# Machine-learning estimates for possibly hypothetical materials

| Compound | Space group | System | Functional | Remark | Result |
|---|---|---|---|---|---|
| amorphous Te$_{0.46}$Ta$_{0.32}$Zr$_{0.22}$O$_{2.16}$ | - | - | ML-r2SCAN with HSE06's shift | a learned potential made the glass; this method failed a lab check | predicted Tauc band gap 3.98 eV |
| amorphous As25Si7Ga6S49Te13 | - | - | ML-r2SCAN+D3 | a learned potential made the glass | predicted band gap E$_{g}$ excluding band-tail states 1.64 eV |
| Hg0.1875Zn0.25Cd0.4375Mg0.125Te/Hg0.1875Cd0.8125Se0.25Te0.75 on CdTe(001) | - | - | ML-HSE06+SOC | this method failed a lab check | valence-band offset (Hg$_{0.1875}$Zn$_{0.25}$Cd$_{0.4375}$Mg$_{0.125}$Te minus Hg$_{0.1875}$Cd$_{0.8125}$Se$_{0.25}$Te$_{0.75}$) 0.03 eV |
| CuMg$_{8}$Zn$_{6}$AlSe$_{16}$ | I$\bar{4}$2m | gold on the magnesium site | an ML model of the study of a defect (r2SCAN, against HSE06's band edges, with one trapped carrier's self-interaction removed) | further charges may be stable | formation energy of the defect with the Fermi level at mid-gap, under growth conditions that favour it 0.68 eV |
| Mn$_{2}$CrO$_{4}$ | P$\bar{1}$ | - | ML-r2SCAN+U | - | incompressibility 158 GPa |
| RhSbAs | P2$_{1}$/c | tin on the arsenic site | ML-r2SCAN with HSE06 band edges | further charges may be stable | charge-state transition level (+1/0) referenced to the VBM 0.04 eV |
| Ti$_{3}$C$_{2}$Cl$_{2}$ contact to 1L GeSe | - | - | ML-r2SCAN+rVV10 with HSE06 band edges | this method failed a lab check | n-type Schottky barrier height 1.33 eV |
| interface between Cr$_{3}$Si and GaN(10$\bar{1}$0) | - | - | ML-r2SCAN with HSE06 band edges | this method failed a lab check | n-type Schottky barrier height 0.90 eV |
| YAl$_{6}$Ge$_{3}$Se$_{5}$ | R$\bar{3}$ | - | ML-hybrid DFT (HSE06) | - | predicted E$_{gap}$ 0.39 eV |
| Sc$_{2}$NC$_{2}$ | I4/mmm | - | ML-DFT (r2SCAN) | - | shear modulus 85 GPa |
| rhombohedral NaLaIn2Br6 | #146 | - | ML-r2SCAN+rVV10 | - | predicted E$_{gap}$ 3.26 eV |
| radium carbonate | Pmmn | carbon self-interstitial | ML-hybrid DFT (HSE06) | further charges may be stable | charge-state transition level (0/-1) referenced to the VBM 3.99 eV |
| amorphous Sb31Si17Se43Te9 | - | - | ML-r2SCAN+D3 | a learned potential made the glass | energy of formation -0.18 eV atom⁻¹ |
| AuCu$_{2}$S$_{2}$(01$\bar{1}$1) surface | P$\bar{3}$m1 | - | ML-DFT (r2SCAN) | - | work function 5.49 eV |
| Al3CuAg2Se3S3 | I-4 | - | ML-r2SCAN+rVV10 | - | formation enthalpy -0.80 eV atom⁻¹ |
| CsCl-type PrMg(111) deposited on Fe2P-type Pd$_{2}$Si(10$\bar{1}$0) | - | - | ML-r2SCAN+rVV10 | this method failed a lab check | work of separation W$_{sep}$ 3.13 J/m² |